# A fitted model's guesses for known or invented materials (not simulated directly)

[ML-HSE06] Al₅Cu₆Y in #99: predicted band gap E_g = 0.00 eV
[ML-G0W0 with spin-orbit coupling] NaV4FeCu10S16 in P-42m: predicted band gap E_g = 1.26 eV
[ML-HSE06] UTeS in #62: predicted band gap E_g = 0.36 eV
[ML-HSE06] BiYNaOF₅ in #72: predicted band gap E_g = 5.26 eV
[ML-HSE06] SnAl₂RaIBr₈Cl in #166: predicted band gap E_g = 3.91 eV
[ML-HSE06] Hg₄Cd₄Te₂Se₅S in #5: predicted band gap E_g = 0.73 eV
[ML-HSE06] Pb₂AgNa₃O₆ in #12: predicted band gap E_g = 0.97 eV
[ML-HSE06] Mn₄AlBeNa₄O₁₂Cl in #82: predicted band gap E_g = 3.04 eV
[ML-HSE06] Sc₃CsTe₃SeS₄ in #187: predicted band gap E_g = 0.34 eV
[ML-HSE06] Si₂Zn₃Sn₂ in #194: predicted band gap E_g = 0.00 eV
[ML-HSE06] Rb₂ZnOsC₆N₆ in #225: predicted band gap E_g = 5.61 eV
[ML-HSE06] BeLi₃B₄NO₇ in #160: predicted band gap E_g = 7.81 eV
[ML-DD-r²SCANH with spin-orbit coupling] Al₂Zn₃Te₆ in #146: predicted band gap E_g = 2.54 eV
[ML-HSE06] C10H10Cl4MnGe2 in C2/c: predicted band gap E_g = 4.02 eV
[ML-HSE06] La3PN5 in P-1: predicted band gap E_g = 1.33 eV
[ML-HSE06] BaSrIrO5 in Pnma: predicted band gap E_g = 1.84 eV
[ML-HSE06] NaZnBi6 in R-3: predicted band gap E_g = 0.00 eV
[ML-HSE06] Ga₃InSb₄P₃ in #5: predicted band gap E_g = 0.00 eV
[ML-HSE06] Cu₃Ni₃Ti₂ in #155: predicted band gap E_g = 0.00 eV
[ML-HSE06] Y2VCu2GeO9 in P21/c: predicted band gap E_g = 2.53 eV
[ML-HSE06] Mg₈P₅Ga in #82: predicted band gap E_g = 0.77 eV
[ML-HSE06] C6H5FN2O in P21/c: predicted band gap E_g = 4.10 eV
[ML-HSE06] MnBe3Tl4Hg2F16 in R3: predicted band gap E_g = 3.27 eV
[ML-HSEsol] InAgCs₄Ge₂Se₈ in #5: predicted band gap E_g = 2.54 eV
[ML-HSE06] InZn₂AsSe₂ in #156: predicted band gap E_g = 1.28 eV
[ML-HSE06] CaHf(AsO4)2 in I-4m2: predicted band gap E_g = 5.80 eV
[ML-HSE06] Y₅La₃O₁₂ in #15: predicted band gap E_g = 5.32 eV
[ML-HSE06] LiMnCeSe3 in Cmcm: predicted band gap E_g = 2.50 eV
[ML-HSE06] NbYO₄ in #15: predicted band gap E_g = 5.23 eV
[ML-HSE06+D3] Sm3ZnO in Cmcm (remark: 4f levels left out): predicted band gap E_g = 0.00 eV
[ML-DD-r²SCANH with spin-orbit coupling] Ge₃In₂S₆ in #146: predicted band gap E_g = 2.30 eV
[ML-HSE06] Mg₄Si₄Sb₃P₅ in #194: predicted band gap E_g = 0.82 eV